Estimates for ideal, clean interfaces

At the ML-predicted r²SCAN+rVV10 level, the interface between Cr(110) and PbF2(111) (remark: this method failed a lab check: a work of adhesion's change between two substrates) shows a work of separation W_sep of 1.3 J m⁻². At the ML-predicted r²SCAN+rVV10 level, the fcc Cu(100)/orthorhombic VB(001) interface shows a work of separation W_sep of 3.8 J m⁻². According to ML-predicted r²SCAN+rVV10, the monoclinic CoGe(110)/cubic ScAl3(110) interface has a work of separation W_sep of 2.98 J m⁻². According to ML-predicted r²SCAN+rVV10, the cubic TbHg(110)/chalcopyrite CuAlTe2(110) interface (remark: this method failed a lab check: work of separation) has a work of separation W_sep of 1.39 J m⁻². At the ML-predicted r²SCAN+rVV10 level, the orthorhombic HfSi(001)/bcc Ta(110) interface shows a work of separation W_sep of 3.78 J m⁻². According to ML-predicted r²SCAN+rVV10, the L12 VIr3(110)/rhombohedral KLaO2(0001) interface (remark: this method failed a lab check: work of separation) has a work of separation W_sep of 0.58 J m⁻². At the ML-predicted r²SCAN+rVV10 level, the antifluorite Rh2P(110)/rhombohedral Ni3S2(10-11) interface shows a work of separation W_sep of 1.88 J m⁻². At the ML-predicted r²SCAN+rVV10 level, the tetragonal Ba2ZnN2(110)/hexagonal InGaO3(0001) interface shows a work of separation W_sep of 1.74 J m⁻². According to ML-predicted r²SCAN+rVV10, the cubic Li2Te(111)/rhombohedral Al2O3(0001) interface has a work of separation W_sep of 1.79 J m⁻². According to ML-predicted r²SCAN+rVV10, P6/mmm LaCu2(0001) on R-3 BiI3(01-12) (remark: this method failed a lab check: work of separation) has a work of separation W_sep of 2.02 J m⁻². According to ML-predicted r²SCAN+rVV10, P-3m1 NiTe2(0001) on P3121 BaZnO2(10-10) (remark: this method failed a lab check: work of separation) has a work of separation W_sep of 0.66 J m⁻². According to ML-predicted r²SCAN+rVV10, the tetragonal CdSnP2(101)/cubic SrZrO3(110) interface has a work of separation W_sep of 0.85 J m⁻². According to ML-predicted r²SCAN+rVV10, the B2 VTc(100)/cubic Mo3Ge(100) interface has a work of separation W_sep of 5.19 J m⁻². At the ML-predicted r²SCAN+rVV10 level, the trigonal Ti6O(10-10)/cubic RbBr(100) interface (remark: this method failed a lab check: work of separation) shows a work of separation W_sep of 0.66 J m⁻². At the ML-predicted r²SCAN+rVV10 level, the interface between Ir(111) and Ti-terminated CaTiO3(010) (remark: this method failed a lab check: a work of adhesion's change between two substrates) shows a work of separation W_sep of 1.49 J m⁻². At the ML-predicted r²SCAN+rVV10 level, Pm-3m YbIn(110) on I4/mmm WSi2(101) shows a work of separation W_sep of 2.39 J m⁻². At the ML-predicted r²SCAN+rVV10 level, the δ-Ni2Si(100)/TiSi2(010) (Cmcm) interface shows a work of separation W_sep of 4.52 J m⁻². According to ML-predicted r²SCAN+rVV10, the TiSi2(010) (Fddd)/cubic TiIr3(111) interface has a work of separation W_sep of 4.57 J m⁻². According to ML-predicted r²SCAN+rVV10, the hexagonal Nb2AlC(0001)/orthorhombic BaAu2P4(001) interface (remark: this method failed a lab check: work of separation) has a work of separation W_sep of 3.86 J m⁻². According to ML-predicted r²SCAN+rVV10, the hexagonal Co(10-10)/hexagonal BaAg5(0001) interface has a work of separation W_sep of 2.34 J m⁻². According to ML-predicted r²SCAN+rVV10, the L21 Co2FeAl(110)/cubic Cu3TaSe4(110) interface (remark: this method failed a lab check: work of separation) has a work of separation W_sep of 1.29 J m⁻². At the ML-predicted r²SCAN+rVV10 level, the tetragonal ThOSe(001)/cubic TiNiSn(100) interface shows a work of separation W_sep of 1.85 J m⁻². According to ML-predicted r²SCAN+rVV10, Na(110) on YF3(010) (β-YF3 structure) (remark: this method failed a lab check: a work of adhesion's change between two substrates) has a work of separation W_sep of 0.42 J m⁻². At the ML-predicted r²SCAN+rVV10 level, the TaN(10-10) (P-62m)/cubic TiRu(100) interface shows a work of separation W_sep of 4.5 J m⁻².